| compound | space group | functional | bulk modulus B0 [GPa] |
|---|---|---|---|
| SrTa3S6 | P63/mcm | ML-r²SCAN | 71 |